Neural-network predictions (not calculations):

According to ML-HSE06 + spin-orbit coupling, the Al0.75Ga0.25As0.1875Sb0.8125/InP interface on AlAs0.375Sb0.625(001) (remark: this method failed a lab check) has a conduction band discontinuity ΔE_c (positive if higher in InP) of -0.8 eV.

According to ML-DFT (r2SCAN), AgCeF5 (Immm, #71) has an estimated E_g of 0.9 eV.

At the ML-vdW-DF3-opt2 level, the (130) facet of Ti24S25 (C2, #5) shows an electron work function of 3.8 eV.

According to ML-hybrid DFT (HSE06), the (001) facet of Al5Sb3Te3 (Cmce, #64) (from the bulk band edges) has a VBM depth below vacuum of 5.5 eV.

According to ML-DFT (r2SCAN), a neutral missing oxygen atom (VO) in Dion–Jacobson layered perovskite RbCa2Ta3O10 (O-rich) has an energy of formation of 5.3 eV.

At the ML-DFT (r2SCAN) level, Sc2MgRu3 (P4/mmm, #123) shows an unscreened plasma frequency of 6.3 eV.

According to ML-r²SCAN+rVV10, amorphous Ba28Zn6Se66 (remark: a learned potential made the glass) has a Young's modulus E of 26 GPa.

At the ML-r²SCAN with HSE06 band edges level, a fluorine atom occupying a tellurium lattice site (FTe) in CuIn5Te8 (C2, #5) (in the growth that favours it most) (remark: further charges may be stable) shows a defect formation energy with E_F halfway between the VBM and CBM of 1.4 eV.

At the ML-hybrid DFT (HSE06) level, K9VIn22O40 (R3m) shows an estimated E_g of 3.0 eV.

At the ML-HSE06 + spin-orbit coupling level, the In0.5Al0.5As/In0.625Ga0.375As0.5P0.5 interface on GaAs(001) (remark: this method failed a lab check) shows a valence band discontinuity ΔE_v (positive if higher in In0.5Al0.5As) of 0.0 eV.

According to ML-r²SCAN+rVV10, the (101) surface of Ba7Ti4GeB10SeO31 (P-421m) has a VBM depth below vacuum of 5.1 eV.

According to ML-DFT (r2SCAN), amorphous Ge46Hf36Y18 oxide (remark: a learned potential made the glass) has a static relative permittivity of 13.

At the ML-r²SCAN+rVV10 level, Hg2CdZnTe4 (I-42m) shows a formation energy from the elements of -0.3 eV/atom.

At the ML-DD-RSH-CAM level, a phosphorus atom occupying a sulfur lattice site (PS) in SrS3 (P-421m, #113) (remark: further charges may be stable) shows a (0/−) thermodynamic transition level above the valence band edge of 1.3 eV.

At the ML-DFT (r2SCAN) level, amorphous Al-doped TeO2 (12 cation % Al) (remark: a learned potential made the glass) shows a static relative permittivity of 20.

At the ML-r²SCAN+rVV10 with HSE06 band edges level, a film of SiO2(101) [P41212] on hexagonal MoTe2(0001) shows a valence band discontinuity ΔE_v (positive if higher in SiO2) of -4.0 eV.

According to ML-DFT (r2SCAN), LaNi6Al2 (P4/mmm, #123) has an unscreened plasma frequency of 3.4 eV.

According to ML-r²SCAN+rVV10 with HSE06 band edges, a film of tetragonal InGaSb2(001) [zincblende (100)] on cubic MnSe(100) has a valence band discontinuity ΔE_v (positive if higher in InGaSb2) of 1.0 eV.

At the ML model of the study of adsorption in HSE06 (starting from r²SCAN's structures) level, the (11-22) surface of KNiVO4 (Imma) shows a HSE06 adsorption energy of OH of 1.1 eV.

According to ML-DFT (r2SCAN), the (110) facet of LiMgPtO4 (Imma, #74) has a ΔE_CO* (r2SCAN) of -1.4 eV.

At the ML-r²SCAN on a learned potential's paths level, migration of the copper vacancy in Cu2ZnSiSe2S2 (C2, #5) (ion charge: 1, path: the easiest) shows an E_m of 0.8 eV.

According to an ML model of a learned potential, a-Al21.7Si10.1Sc3.5Mg3.5O61.3 has a mass density of 2.8 g/cm^3.

According to ML-r²SCAN+rVV10, amorphous Ga62Hf38 oxide (remark: a learned potential made the glass) has a mass density of 7.0 g/cm^3.

According to ML-DFT (PBEsol), Ag2Co2O7 (Fd-3m) has a modulus of rigidity (G) of 93 GPa.

According to ML-r²SCAN+rVV10, single-layer WS2/Cu(111) has a W_ad (unrelaxed) of 0.8 J m⁻².

At the ML-r²SCAN+rVV10 level, MgGa2Se4 (2L) (remark: this method failed a lab check) shows an interlayer separation energy of 0.25 J m⁻².

At the ML-DFT (r2SCAN) level, the (110) facet of PdGeS (P213, #198) shows a specific surface energy of 1.0 J m⁻².

According to ML-DFT (r2SCAN), a neutral missing strontium atom (VSr) in SrIn2Se4 (I422, #97) (Sr-rich) has an energy of formation of 7.2 eV.

At the ML-DFT (r2SCAN) level, the (0001) facet of Ba3MoN3 (P63/m, #176) shows an electron work function of 2.3 eV.

At the ML-r²SCAN+rVV10 level, a-Si21.9P7.1Ge3.2O67.8 (remark: a learned potential made the glass) shows a formation energy of -2.7 eV/atom.

According to ML-r²SCAN+rVV10 with HSE06 band edges, a film of tetragonal TmOI(001) on tetragonal Cu2HgSiTe4(103) (remark: 4f levels left out) has a valence band discontinuity ΔE_v (positive if higher in TmOI) of -1.9 eV.

At the ML-HSE06 + spin-orbit coupling level, the AlAs0.75P0.25/AlAs0.3125P0.6875 interface on Al0.1875Ga0.8125As0.125P0.875(001) (remark: this method failed a lab check) shows a valence band discontinuity ΔE_v (positive if higher in AlAs0.75P0.25) of 0.3 eV.